Machine-learning estimates, not calculations

surrogate HSE run on wurtzite aluminum nitride, manganese on the aluminum site adjacent to tin on the aluminum site (Mn_Al–Sn_Al) finished: binding energy (positive if they attract) (Mn_Al(+1) + Sn_Al(+1) → Mn_Al–Sn_Al(+2)) = -0.43 eV
ML-estimated HSE run on alpha-Al2O3 (R-3c), Mg on Al's site next to Se on O's site finished: binding energy (positive if they attract) (Mg_Al(-1) + Se_O(+2) → Mg_Al–Se_O(+1)) = 1.35 eV
ML-estimated HSE run on bixbyite indium oxide, indium monovacancy adjacent to the oxygen self-interstitial (V_In–Oᵢ) finished: binding energy (positive if they attract) (v_In(0) + O_i(0) → v_In–O_i(0)) = 1.52 eV
ML-predicted HSE run on diamond-cubic germanium (Fd3̄m), germanium self-interstitial adjacent to a hydrogen interstitial (Geᵢ–Hᵢ) finished: binding energy (positive if they attract) (Ge_i(0) + H_i(+1) → Ge_i–H_i(+1)) = 1.97 eV
ML-predicted HSE run on HfZrO4 (Pc), Ca on Zr's site next to a vacancy of Zr, an ordered alloy finished: binding energy (positive if they attract) (between neutral defects) = 1.37 eV
ML-HSE run on zinc blende gallium arsenide (F4̄3m), hydrogen interstitial adjacent to an oxygen interstitial (Hᵢ–Oᵢ) finished: binding energy (positive if they attract) (H_i(+1) + O_i(0) → H_i–O_i(+1)) = 0.46 eV
ML-predicted HSE run on monoclinic HfO2 (P21/c), N on O's site next to a vacancy of O finished: binding energy (positive if they attract) (N_O(-1) + v_O(0) → N_O–v_O(-1)) = 0.08 eV
estimated HSE run on zinc-blende ZnSe (F-43m), Cl on Se's site next to Na on Zn's site finished: binding energy (positive if they attract) (Fermi level at the conduction band's bottom) = 0.87 eV